Rough figures, taken from calculations and perturbed at random

α-quartz silica, O self-interstitial complexed with a substitutional As impurity at the Si site by approximate HSE06 hybrid DFT -> transition level below conduction band (+1/0) 5.37 eV
monoclinic HfO2 in P21/c, C on O's site next to Y on Hf's site by approximate HSE06 hybrid DFT -> transition level below conduction band (-2/-3) 2.22 eV